Surrogate-model predictions

| compound | method | remark | work of separation [J m-2] |
|---|---|---|---|
| MgB2 (0001) (P6/mmm)/Rh (100) (Fm-3m) | ML-predicted r²SCAN+rVV10 | - | 5.47 |
| Ca3WO6 (010) (P21/c)/Si3Ge (112) (P-4m2) [diamond structure (110)] | ML-predicted r²SCAN+rVV10 | - | 1.92 |
| P63/mmc Zr2InN(0001) on R-3m RbSmS2(0001) | ML-predicted r²SCAN+rVV10 | this method failed a lab check: work of separation | 0.41 |
| TiAl (101)/tugarinovite-structured MoO2 (100) interface | ML-predicted r²SCAN+rVV10 | this method has passed no lab check, and failed one on pairs that react | 2.8 |
| W (111) (Im-3m)/CuAl (001) (C2/m) | ML-predicted r²SCAN+rVV10 | - | 4.14 |
| NdZn (100) (Pm-3m)/BaGeF6 (10-10) (R-3m) | ML-predicted r²SCAN+rVV10 | this method failed a lab check: work of separation | 1.42 |
| Co2MnGe (110) (Fm-3m)/ZnAl2O4 (110) (Fd-3m) | ML-predicted r²SCAN+rVV10 | this method failed a lab check: work of separation | 1.73 |
| P63/mmc Ti(0001) on Cmcm CaAg(001) | ML-predicted r²SCAN+rVV10 | - | 2.26 |
| SnTe (111) (Fm-3m)/CsICl2 (12-32) (R-3m) | ML-predicted r²SCAN+rVV10 | - | 0.21 |
| Cu (111) (Fm-3m)/YSi (010) (Cmcm) | ML-predicted r²SCAN+rVV10 | - | 2.41 |
| HfTe5 (010) (Cmcm)/Y2BiO2 (101) (I4/mmm) | ML-predicted r²SCAN+rVV10 | - | 0.82 |
| Nb3B4 (001) (Immm)/CaTi2O4 (010) (Cmcm) | ML-predicted r²SCAN+rVV10 | - | 3.88 |
| Pnma TiSi(210) on Fm-3m NbN(100) | ML-predicted r²SCAN+rVV10 | - | 1.9 |
| Sb2Te3 (0001) (R-3m)/KPrO2 (0001) (R-3m) | ML-predicted r²SCAN+rVV10 | - | 0.35 |
| Hf (0001) (P63/mmc)/Rb3AuO (110) (Pm-3m) | ML-predicted r²SCAN+rVV10 | this method failed a lab check: work of separation | 1.31 |
| K(110) on In2O3(01−12) (corundum structure) | ML-predicted r²SCAN+rVV10 | this method failed a lab check: a work of adhesion's change between two substrates | 0.96 |